Estimated by a model fitted to DFT

ML-r2SCAN+rVV10 gives NdPt2(110) on NaO(10-10) (remark: this method failed a lab check: work of separation) an interfacial work of separation of 2 J m-2.